Surrogate-model predictions for materials that may not exist

We ran ML-RPBE on HfPt6Si5(112) (space group Cmmm) and found that its surface energy γ is 0.88 J m⁻².

When the (110) surface of MgSiP2 (space group I-42d) is calculated with ML-r²SCAN+rVV10, the surface energy γ is 1.01 J m⁻².

We ran ML-DFT (r2SCAN) on Ti6Nb9Ga16Si24Sb5(100) (space group C2/c) and found that its surface energy γ is 1.04 J m⁻².

We ran ML-r²SCAN+rVV10 on Al2SnCl8(201) (space group C2/c) and found that its surface energy γ is 0.11 J m⁻².